Machine-learning estimates, not calculations

According to ML-predicted HSE06, the nearest-neighbour configuration of In occupying one Hf site and the F-on-O substitution in polar orthorhombic HfO2 (remark: shallow levels aren't counted) has a transition level above valence band (0/-2) of 5.4 eV.